Surrogate-model predictions

[ML-r2SCAN+rVV10] NaCl-type TbTe(100)/cubic LaPt₂(100): interfacial work of separation = 1.57 J/m²